Estimates, from a fitted model

Columns: ML-estimated Debye temperature θ_D [kelvin]; ML-estimated volume per atom [Å^3]; ML-estimated formation enthalpy [eV atom⁻¹]; ML-estimated melting temperature T_m [K]
NiOs4P12 is 506 14.67 -0.53 1652
CeCu7.51Al4.49 (space group I4/mmm) is 373 14.55 -0.29 1302
LuTlNi4 (space group F-43m) is 270 14.28 -0.34 1491
LuPd2Si0.6Sn0.4 is 240 17.25 -1.0 1737
YbIn4Ag is 188 24.1 -0.34 854
ErSi3Ru is 379 16.43 -0.67 1664
K0.12Cs1.88S is 126 40.4 -1.3 917
CuSnZr is 333 18.60 -0.48 1610
Ni2Mo is 457 12.23 -0.08 1738
Dy8.7IrCd4.3 is 195 26.8 -0.41 1312
Ba2LuReO6 is 393 14.34 -2.9 2290
SrGa2Pd is 250 21.3 -0.69 1150
Sr0.12Ca0.88PPd3 is 237 16.94 -0.9 1459
Er5Mo2O12 (space group C2/m) is 426 12.92 -3.3 2152
NaCaAs is 328 25.0 -1.0 1462
Ag6.4Au1.6SnS6 is 156 20.6 -0.21 1005
Hg3Sb is 89.8 24.9 0.00 427
SrFe2S3 is 269 20.5 -1.2 1408
RbW2O6 is 340 14.33 -2.2 1567
LiNd2CoO6 is 422 11.05 -2.7 1609
Ta2Ir is 285 16.71 -0.43 2733
Ti2Sb2Pt3 is 230 18.17 -0.74 1539
Na0.95Li0.05In3O5 is 406 12.50 -1.9 1770
InGe7Ir3 is 314 17.21 -0.31 1387